Estimated by a model fitted to DFT

Within ML-predicted r2SCAN+rVV10, the P6_3/mmc V2AlC(10-10)/I4_1/amd WB(112) interface is found to have a work of separation of 2.6 J/m².
Within ML-predicted r2SCAN+rVV10, the Fm-3m Al(100)/I4_1/amd Sn(110) interface is found to have a work of separation of 1.4 J/m².
Pmn21 AgCu2PS4(010) on R-3m CaCN2(11-20) was studied in ML-predicted r2SCAN+rVV10, where its work of separation equals 0.5 J/m².
Im-3m Nb(100) on P63/mmc Tc(0001) was studied in ML-predicted r2SCAN+rVV10, where its work of separation equals 4.7 J/m².
Within ML-predicted r2SCAN+rVV10, the Fm-3m ScSe(100)/Pm-3m HoMg(100) interface is found to have a work of separation of 1.8 J/m².
the P6_3/mmc Be(0001)/F-43m InSb(111)A interface was studied in ML-predicted r2SCAN+rVV10 (remark: this method failed a lab check: work of separation), where its work of separation equals 0.9 J/m².
Within ML-predicted r2SCAN+rVV10, P63/mmc Ti3Al(20-21) on I41/amd HfSiO4(101) (remark: this method failed a lab check: work of separation) is found to have a work of separation of 2.1 J/m².
Pca21 ZrO2(110) on Pnma YFeO3(100) was studied in ML-predicted r2SCAN+rVV10, where its work of separation equals 2.4 J/m².
Within ML-predicted r2SCAN+rVV10, the Fm-3m Ni(100)/Pm-3m SrMnO3(100) interface (remark: this method failed a lab check: work of separation) is found to have a work of separation of 3 J/m².
Within ML-predicted r2SCAN+rVV10, the Pmn2_1 WTe2(001)/P6_3/mmc LiO(0001) interface (remark: this method failed a lab check: work of separation) is found to have a work of separation of 0.4 J/m².
Within ML-predicted r2SCAN+rVV10, the Pm-3m HoTl(111)/P3_112 V6C5(0001) interface is found to have a work of separation of 3.5 J/m².
Within ML-predicted r2SCAN+rVV10, the I4_1md NbAs(001)/I4_1/a SrMoO4(001) interface (remark: this method failed a lab check: work of separation) is found to have a work of separation of 1.9 J/m².
Within ML-predicted r2SCAN+rVV10, P63/mmc Pt2B(0001) on P-3m1 HfS2(0001) (remark: this method failed a lab check: work of separation) is found to have a work of separation of 1.2 J/m².
Within ML-predicted r2SCAN+rVV10, the I4_1/a CaWO4(112)/C222_1 Y3TaO7(110) interface is found to have a work of separation of 2.1 J/m².
Within ML-predicted r2SCAN+rVV10, the I4/mcm Nb5Ge3(101)/Pm-3m NdZn(110) interface is found to have a work of separation of 2.8 J/m².
Within ML-predicted r2SCAN+rVV10, the Pm-3m PdCu3(110)/Pm-3n Nb3Te(110) interface is found to have a work of separation of 4.4 J/m².
the Pm-3m MgPd(111)/P6_3/mmc C(0001) interface was studied in ML-predicted r2SCAN+rVV10, where its work of separation equals 0.7 J/m².
Al(001)/Ti-terminated 312 MAX-structured Ti3SiC2(0001) was studied in ML-predicted r2SCAN+rVV10 (remark: this method has passed no lab check, and failed one on pairs that react), where its work of separation equals 4 J/m².
Within ML-predicted r2SCAN+rVV10, Pt(001)/scheelite-structured PbWO4(101) (remark: this method failed a lab check: a work of adhesion's change between two substrates) is found to have a work of separation of 0.8 J/m².
the P6_3/mmc Nb2AlC(0001)/Pm-3m PrHg(110) interface was studied in ML-predicted r2SCAN+rVV10, where its work of separation equals 2.8 J/m².
Within ML-predicted r2SCAN+rVV10, the P4/mcc NbTe4(110)/Pm-3m HoRh(110) interface is found to have a work of separation of 1.8 J/m².
the Pnnm Ti2Se(100)/Im-3m W(100) interface was studied in ML-predicted r2SCAN+rVV10, where its work of separation equals 4.4 J/m².
Im-3m V(110) on Immm Rb2PtS2(013) was studied in ML-predicted r2SCAN+rVV10 (remark: this method failed a lab check: work of separation), where its work of separation equals 2 J/m².
the P4mm PbTiO3(100)/P-3m1 CaCd2P2(10-11) interface was studied in ML-predicted r2SCAN+rVV10, where its work of separation equals 1.2 J/m².